Q: What does ML-r²SCAN+rVV10 give for Ac$_2$Te$_3$ (Pnma) (remark: without LO-TO splitting)?
A: The maximum zone-center phonon frequency (no LO-TO splitting) is 147 1/cm.

Q: What does ML-r²SCAN+rVV10 give for LiHgSeI (P2$_1$2$_1$2$_1$) (remark: without LO-TO splitting)?
A: The maximum zone-center phonon frequency (no LO-TO splitting) is 346 1/cm.

Q: What does ML-r²SCAN+rVV10 give for CsAmSe2 (R-3m) (remark: without LO-TO splitting)?
A: The maximum zone-center phonon frequency (no LO-TO splitting) is 164 1/cm.

Q: What does ML-r²SCAN+rVV10 give for LiY$_3$GeS$_7$ (P6$_3$) (remark: without LO-TO splitting)?
A: The maximum zone-center phonon frequency (no LO-TO splitting) is 456 1/cm.